cubic ScHfRhIr [F-43m, No. 216] | ML-r²SCAN | luminous transmittance T<sub>lum</sub> for a 10 nm thin film: 46.5 %
orthorhombic MgPt<sub>3</sub>Al<sub>5</sub> [Imm2, No. 44] | ML-r²SCAN | luminous transmittance T<sub>lum</sub> for a 10 nm thin film: 34.9 %
CuHg2Se3 [Cc] | ML-r²SCAN | luminous transmittance T<sub>lum</sub> for a 10 nm thin film: 62.8 %
monoclinic YTi<sub>2</sub>NiIr<sub>3</sub> [Cm, No. 8] | ML-r²SCAN | luminous transmittance T<sub>lum</sub> for a 10 nm thin film: 18.8 %
orthorhombic Mg<sub>2</sub>NiAuAs<sub>4</sub> [Amm2, No. 38] | ML-r²SCAN | luminous transmittance T<sub>lum</sub> for a 10 nm thin film: 32.4 %
triclinic La<sub>4</sub>ScMg [P1, No. 1] | ML-r²SCAN | luminous transmittance T<sub>lum</sub> for a 10 nm thin film: 21.3 %
Sr2Ni4AlGa [P-3m1] | ML-r²SCAN | luminous transmittance T<sub>lum</sub> for a 10 nm thin film: 37.3 %
monoclinic Ca<sub>3</sub>IrZn<sub>3</sub> [C2/m, No. 12] | ML-r²SCAN | luminous transmittance T<sub>lum</sub> for a 10 nm thin film: 33.6 %